# Properties predicted by machine learning for materials that may not exist (not calculations)

Calculations on SrSn2Se3 in P21/m with ML-r2SCAN meta-GGA yield an estimated band-gap energy (incl. SOC) of 0.95 eV.
Calculations on BaB3N3F2 in #150 with ML-r²SCAN+rVV10 yield an estimated band-gap energy (incl. SOC) of 4.74 eV.
With ML-HSE06 hybrid DFT, we obtain for Na2O2 in #12 an estimated band-gap energy (incl. SOC) of 4.17 eV.
Calculations on Ca23MgSb8B8O24 in #156 with ML-r²SCANh yield an estimated band-gap energy (incl. SOC) of 2.06 eV.
Calculations on PtBa2O4 in #12 with ML-r2SCAN meta-GGA yield an estimated band-gap energy (incl. SOC) of 0.90 eV.
Calculations on Sr5O2(VO4)2 in P-1 with ML-r²SCAN+U yield an estimated band-gap energy (incl. SOC) of 2.51 eV.
Calculations on Ni4Cu in I4/m with ML-r2SCAN meta-GGA yield an estimated band-gap energy (incl. SOC) of 0.01 eV.
With ML-HSE06 hybrid DFT, we obtain for Sn2Sr5Sb6 in #15 an estimated band-gap energy (incl. SOC) of 0.20 eV.
Calculations on Pt6La2BaK3 in #12 with ML-r2SCAN meta-GGA yield an estimated band-gap energy (incl. SOC) of 0.00 eV.
With ML-r2SCAN meta-GGA, we obtain for CuInHf in #63 an estimated band-gap energy (incl. SOC) of 0.00 eV.
Calculations on Na2PtS2 in Cmc21 with ML-HSE06+D3 yield an estimated band-gap energy (incl. SOC) of 2.27 eV.
With ML-HSE06 hybrid DFT, we obtain for VSnO4 in #12 an estimated band-gap energy (incl. SOC) of 2.62 eV.
Calculations on Zr2UAg2Se6 in #12 with ML-r²SCAN+rVV10 yield an estimated band-gap energy (incl. SOC) of 0.00 eV.
With ML-r2SCAN meta-GGA, we obtain for BiGa3Co4La2 in #115 an estimated band-gap energy (incl. SOC) of 0.00 eV.
Calculations on Y3AsP2 in P-3m1 with ML-r2SCAN meta-GGA yield an estimated band-gap energy (incl. SOC) of 0.00 eV.
With ML-HSE06 hybrid DFT, we obtain for Sc4Au3CaO8 in #51 an estimated band-gap energy (incl. SOC) of 1.37 eV.
With ML-HSE06 hybrid DFT, we obtain for MgTl3Cl5 in #140 an estimated band-gap energy (incl. SOC) of 3.85 eV.
Calculations on Co5AuP2 in I4/mmm with ML-r2SCAN meta-GGA yield an estimated band-gap energy (incl. SOC) of 0.00 eV.
With ML-HSE06 hybrid DFT, we obtain for MgYLiCs2H8 in #14 an estimated band-gap energy (incl. SOC) of 3.92 eV.
Calculations on Cr2Tl2O7 in #2 with ML-r2SCAN meta-GGA yield an estimated band-gap energy (incl. SOC) of 2.21 eV.
Calculations on CuBF5 in #85 with ML-HSE06 hybrid DFT yield an estimated band-gap energy (incl. SOC) of 4.59 eV.
With ML-HSE06 hybrid DFT, we obtain for Cs3RaNa3GeMo3S15 in #2 an estimated band-gap energy (incl. SOC) of 2.41 eV.
Calculations on CrCuSrTe3 in #11 with ML-r²SCAN+rVV10 yield an estimated band-gap energy (incl. SOC) of 0.03 eV.
Calculations on Sn3Zn3Ag6Se4S8 in #8 with ML-HSE06 hybrid DFT yield an estimated band-gap energy (incl. SOC) of 1.04 eV.
With ML-r²SCAN+rVV10, we obtain for AlSnSe2 in P3m1 an estimated band-gap energy (incl. SOC) of 0.00 eV.
With ML-r2SCAN meta-GGA, we obtain for WNi2V2 in C2/m an estimated band-gap energy (incl. SOC) of 0.00 eV.
Calculations on Hf4TeH4Se3Cl4 in #198 with ML-HSE06 hybrid DFT yield an estimated band-gap energy (incl. SOC) of 2.72 eV.
Calculations on Ni2ScAsO6 in R3 with ML-r2SCAN meta-GGA yield an estimated band-gap energy (incl. SOC) of 2.72 eV.
With ML-r2SCAN meta-GGA, we obtain for AuPdCa4 in #25 an estimated band-gap energy (incl. SOC) of 0.00 eV.
Calculations on NiMgFr2H6 in #164 with ML-r2SCAN meta-GGA yield an estimated band-gap energy (incl. SOC) of 1.66 eV.
With ML-r2SCAN meta-GGA, we obtain for Pt2Pd2Ir8MoRe in #164 an estimated band-gap energy (incl. SOC) of 0.00 eV.
With ML-HSE06 hybrid DFT, we obtain for BiAcTl2S4 in #12 an estimated band-gap energy (incl. SOC) of 1.11 eV.